| formula | space group | system | method | remark | result |
|---|---|---|---|---|---|
| interface between Pt$_{3}$Sb and a-Al$_{2}$O$_{3}$, with 4.5 interfacial O atoms per nm² | - | - | ML-r2SCAN | a learned potential made the glass; this method failed a lab check | effective work function 5.86 eV |
| BiScGdLaCl$_{12}$ | P2, no. 3 | - | ML-r2SCAN | - | ε$_{∞}$ (r2SCAN) 3.33 |
| interface between crystalline Ta$_{3}$ZrN$_{4}$ and a-ZrO$_{2}$, with 2 interfacial O atoms per nm² | - | - | ML-r2SCAN | a learned potential made the glass; this method failed a lab check | effective work function 3.98 eV |
| Al$_{3}$Sc(111) bonded to La$_{2}$SiO$_{5}$($\bar{1}$01) | - | - | ML-r2SCAN+rVV10 | this method failed a lab check | work of separation (WoS) 1.03 J/m² |
| SnBa$_{2}$Sb$_{2}$ | P2$_{1}$/c, no. 14 | - | ML-r2SCAN | - | ε$_{∞}$ (r2SCAN) 12.3 |
| BaIr on amorphous SiO2 | - | - | ML-r2SCAN | a learned potential made the glass; this method failed a lab check | effective work function 2.83 eV |
| MgGaAlF6 | P312 | - | ML-r2SCAN | - | CBM effective mass 0.96 m_e |
| glassy MoSiH (atomic ratio Mo:Si:H = 44:35:21, 2.339 g/cm3) | - | - | ML-r2SCAN | a learned potential made the glass | low-frequency dielectric constant 16.6 |
| La$_{3}$SbO$_{3}$ | C2/m, no. 12 | Mg substitutional on La (Mg$_{\mathrm{La}}$) | ML-HSE06 | further charges may be stable | (1-/0) CTL above the VBM 0.00 eV |
| PbMn$_{3}$Te$_{2}$ | Fddd, no. 70 | - | ML-r2SCAN+rVV10 | - | ΔH$_{f}$ -0.29 eV per atom |
| In$_{0.6875}$Al$_{0.3125}$As$_{0.875}$P$_{0.125}$/AlAs$_{0.75}$P$_{0.25}$, coherently strained to (110)-oriented Ge | - | - | ML-HSE06+SOC | this method failed a lab check | hole barrier from In$_{0.6875}$Al$_{0.3125}$As$_{0.875}$P$_{0.125}$ into AlAs$_{0.75}$P$_{0.25}$ 0.72 eV |
| La3AlO6 | Cmc21 | W on Al's site | ML-r2SCAN with HSE06 band edges | further charges may be stable | (0/1+) CTL above the VBM 4.23 eV |
| Na5CuF8 | Cmmm | - | ML-HSE06 | - | estimated band gap 3.81 eV |
| In$_{5}$La$_{3}$O$_{12}$(010) surface | Pm, no. 6 | - | ML-r2SCAN | - | VBM depth below vacuum 5.58 eV |
| glassy Zr–Si–Hf–O (18 at.% Zr, 12.3 at.% Si, 3 at.% Hf and 66.7 at.% O) | - | - | ML-r2SCAN+rVV10 | a learned potential made the glass | E 105 GPa |
| Ag(001) bonded to 4H-type SiC(11$\bar{2}$0) | - | - | ML-r2SCAN+rVV10 with HSE06 band edges | - | Schottky barrier height for electrons 1.52 eV |